Machine-learning estimates, not calculations

When the 1NN complex of the Fe_Si substitutional defect with one H atom in an interstitial position in α-quartz SiO2 is calculated with estimated HSE06 (remark: shallow levels aren't counted), the transition level above valence band (+1/0) is 0.88 eV.
We ran ML-HSE on interstitial vanadium complexed with aluminum replacing silicon in beta-Si3N4 and found that its association energy for (Al_Si-vanadium_i) (q = +1) from Al_Si (q = -1) + vanadium_i (q = +2) (positive = bound) is 1.55 eV.
When one Al atom in place of a host Mg atom directly beside Ca at a site normally held by Mg in rock-salt MgO is calculated with ML-predicted HSE06, the pair binding energy (Al_Mg(+1) + Ca_Mg(0) → Al_Mg–Ca_Mg(+1)) is 0 eV.
When a nearest-neighbor pair of substitutional Sc on the Hf sublattice and Cd substituting for Hf in HfZrO4 in Pc (an ordered alloy) is calculated with ML-HSE06, the binding energy (positive if they attract) (Cd_Hf(-2) + Sc_Hf(-1) → Cd_Hf–Sc_Hf(-3)) is -0.24 eV.
When the V_Al defect next to the Sn-on-Al substitution in wurtzite AlN is calculated with ML-estimated HSE06, the neutral complex dissociation energy is 3.72 eV.
We ran surrogate r2SCAN on Zr_int, q = +1 in 3C-SiC and found that its migration enthalpy is 1.95 eV.
We ran estimated HSE06 on carbon in an interstitial position neighboring substitutional vanadium in Si (silicon) and found that its binding energy (positive if they attract) (vanadium_Si(+1) + C_i(0) → vanadium_Si–C_i(+1)) is 1.03 eV.
When the C interstitial paired with the Fe-on-Hf substitution at nearest-neighbour distance in monoclinic HfO2 is calculated with ML-HSE06, the binding energy, neutral complex from neutral partners is 3.86 eV.
We ran ML-HSE06 on substitutional In on the Sr site immediately neighbouring the Be_i defect in tetragonal SrTiO3 and found that its binding energy at E_F = the host's own trapped hole's level is 0.21 eV.
We ran surrogate HSE06 on the +1 state of I(i) in InP (zinc-blende) and found that its migration enthalpy is 1.12 eV.
We ran ML-predicted HSE06 on B occupying one La site paired with substitutional S on the O site at nearest-neighbour distance in hexagonal La2O3 and found that its binding energy (positive if they attract) (B_La(0) + S_O(+6) → B_La–S_O(+6)) is 2.81 eV.
When K in interstitial configuration in charge state +1 in bulk hexagonal BN is calculated with ML-estimated r2SCAN, the diffusion barrier is 0.29 eV.